Machine-learning estimates, not calculations

According to estimated r2SCAN+rVV10, Cs(110)/MoP(10-11) has a work of interfacial separation of 1.06 J/m^2.
According to estimated r2SCAN+rVV10, TaN(11-20) (P-6m2)/NiAl(110) has a work of interfacial separation of 3.13 J/m^2.
At the estimated r2SCAN+rVV10 level, Pt2Si(112)/VB2(10-11) shows a work of interfacial separation of 2.88 J/m^2.
According to estimated r2SCAN+rVV10, Cu(001) on Y2Si2O7(111) (thortveitite structure) (remark: this method failed a lab check: a work of adhesion's change between two substrates) has a work of separation (WoS) of 0.92 J/m^2.
At the estimated r2SCAN+rVV10 level, YPt3(100)/TiAl3(112) shows a work of interfacial separation of 4.58 J/m^2.
According to estimated r2SCAN+rVV10, Mo5Ge3(101)/trigonal GeO2(10-10) (remark: this method failed a lab check: work of separation) has a work of interfacial separation of 3.23 J/m^2.
According to estimated r2SCAN+rVV10, Pm-3m CoAl(110) on Pm-3m PrCd(111) has a work of interfacial separation of 2.46 J/m^2.
At the estimated r2SCAN+rVV10 level, Pnma NiSi(001) on P4/nmm ZrS(001) shows a work of interfacial separation of 1.19 J/m^2.
According to estimated r2SCAN+rVV10, CuBr(110)/AgScO2(0001) has a work of interfacial separation of 0.77 J/m^2.
According to estimated r2SCAN+rVV10, TmAu(100)/NdPt2(110) has a work of interfacial separation of 3.55 J/m^2.
According to estimated r2SCAN+rVV10, Ta(110)/HgF2(100) (remark: this method failed a lab check: work of separation) has a work of interfacial separation of 4.97 J/m^2.
According to estimated r2SCAN+rVV10, RbF(100)/InAs(100) has a work of interfacial separation of 0.4 J/m^2.